A machine-learned model estimated all of the following values to approximate the stated functional; they are not calculations or measurements. Some random noise has been added.

Q: What is the ML-predicted r2SCAN relaxed separation work for Pd(111) in contact with VB(111) (CrB structure) across an interface containing Si at 6.7 atoms per nm² (remark: not checked against measurements)? A: about 2.4 J/m2.
The value we adopt for the ML-predicted r2SCAN segregation energy (energy change on moving the dopant from inside the semiconductor to its most stable interface site) of the Mg_Si substitutional defect at the interface of Si(001) with an overlayer of ZrNi3 (remark: an idealized interface) is about -2.7 eV.
In the ML-predicted HSE06 description of one vanadium atom in an interstitial position attached to a vacancy with four Se on neighbouring lattice sites in Si (Fd-3m) (remark: all defects neutral), the binding energy of the added interstitial is 0.29 eV.
Modelling the Ru interstitial with a single Mo atom replacing Si as its nearest neighbour in Si (Fd-3m) with ML-predicted HSE06, one finds that the pair stabilization energy (energy saved by combining two neutral defects into a neutral complex) is 1.9 eV.
With exchange and correlation described by ML-predicted HSE06, the neutral-pair binding energy (positive when the pair is more stable than its separate neutral parts) for a complex of Te substituting for O and a single Ag atom replacing Y at nearest-neighbour separation in Y2O3 (Ia-3) is 3.1 eV.
The defect-pair binding energy (all species neutral, positive for attraction) obtained with ML-predicted HSE06 for the Ni-on-Be substitution in the first coordination shell of the N_i defect in wurtzite BeO is about 6.4 eV.
[ML-predicted r2SCAN] The work of separation after relaxation for a layer of Al(111) on a substrate of MoSi2(001) (molybdenum disilicide structure) with N at a coverage of 1/2 ML sandwiched between them (remark: not checked against measurements) is 1.29 J/m2.
For a system consisting of anti-CdI2-type Nb2C(01-11) coated with La(001), with 7.5 atoms of H per square nanometre at the boundary (remark: not checked against measurements), the ML-predicted r2SCAN film-substrate work of separation (including relaxation, with the impurity remaining on the surface where it is more stable) is 1.6 J/m2.
If you need the pair binding strength (energy by which the neutral pair lies below its separate neutral constituents) for a single vanadium atom replacing Ga paired with Sb substituting for N at nearest-neighbour distance in wurtzite GaN, ML-predicted HSE06 gives 0.75 eV.
ML-predicted HSE06 puts the sequential binding energy (energy with which the preformed neutral cluster holds one further neutral interstitial) for Li at an interstitial site bound to the Te2V complex in Ge at about 1.5 eV.
In this work, the defect-pair binding energy for the first-neighbour pair formed by a substitutional Fe atom and one Mo atom in an interstitial position in Si (Fd-3m) (remark: all defects neutral) at the ML-predicted HSE06 level is 2.5 eV.
